Rough figures, taken from calculations and perturbed at random.

For the migration barrier (in all three dimensions) of Agᵢ diffusion in cuprite Cu₂O (net charge 0, unpaired electrons: 1) (remark: The search reached its limit of time before it had tried every likely hop, so a lower path is likelier than usual; The lowest form's or the saddle's largest moves, in the smaller cell and then in HSE06, add up to over 0.8 Å, so HSE06's value is less sure), approximate r2SCAN yields about 0.61 eV.
Method: approximate r2SCAN+rVV10 with HSE06 band edges; property: electron barrier; structure: Ce₂N₂Se (011̄1) contacted by tetragonal YSi₂ (101) (remark: this method failed a lab check: a barrier's change between two metals on one substrate); value: 0.4 eV.
If approximate r2SCAN is used for Zn migration by the vacancy mechanism in Ti (P63/mmc, hcp, on Ti's site, paired with a vacancy of Ti), the resulting vacancy formation energy is about 2.76 eV.
The approximate r2SCAN+rVV10 with HSE06 band edges number for the electron barrier of Al(001) on Ga2O3(010) (β-gallia structure) is 0.25 eV.
Approximate r2SCAN puts the segregation energy (from the interior of Si0.5Ge0.5) for B incorporated on Ge or Si sites at the boundary between the Si₀.₅Ge₀.₅ layer and the underlying Si(111) (1.95×10¹⁴ atoms/cm²) (remark: the alloy is an ordered stand-in) at 0.07 eV.
With the approximate HSE06 functional, the binding energy (positive if they attract) (between neutral defects) for Ga on Sn's site next to N on O's site in rutile SnO2 (P42/mnm) works out to 0.40 eV.
When HoAs (100) on top of LaMg₃ (100) is treated with approximate r2SCAN+rVV10, the work of separation is 1.7 J/m².
The predicted binding energy (positive if they attract) (Fermi level at the conduction band's bottom) for titanium replacing zirconium neighboring magnesium replacing zirconium in monoclinic ZrO₂, using approximate HSE06, is -0.59 eV.
The approximate r2SCAN lowest energy found relative to the nearest pair (charge +1, 3.73 Å apart) for a vacancy on the oxygen sublattice neighboring yttrium replacing hafnium in monoclinic HfO₂ is about 0.55 eV.
When C2/c Y2SiO5(20-1) on P3121 BeF2(10-11) is treated with approximate r2SCAN+rVV10 with HSE06 band edges, the conduction offset (film less substrate) is -1.3 eV.
The approximate r2SCAN value of the migration barrier (within the (0 0 1) plane) for Coᵢ diffusion in bulk 2H-MoS₂ (net charge 0, unpaired electrons: 1) is 1.16 eV.
In this work, the hole barrier for Sb₂S₃ (100) contacted by SrHg (110) (remark: this method failed a lab check: a barrier's change between two metals on one substrate) at the approximate r2SCAN+rVV10 with HSE06 band edges level is about 1.3 eV.
In the case of a BaAgP (101̄0)/BaZnOS (010) heterostructure, the valence offset (film less substrate) from approximate r2SCAN+rVV10 with HSE06 band edges is 2.96 eV.
The table lists the approximate r2SCAN upper bound on the migration barrier (in all three dimensions) for Sᵢ diffusion in α-quartz GeO₂ (net charge 0) as 1.44 eV.
